Within ML-hybrid DFT (HSE06), monoclinic lithium nickel sulfide (Li2NiS3) (C2/m) is found to have a formation enthalpy of -0.84 eV atom⁻¹.